Values estimated by a neural network for materials that may not exist:

C2RuS8V7 (P-1), (1 1 -2) surface plane; ML-RPBE; adsorption energy of S by RPBE: -0.51 eV
B2Fe3Ho (P6/mmm), (10-11) surface plane; ML-RPBE; adsorption energy of O by RPBE: -1.82 eV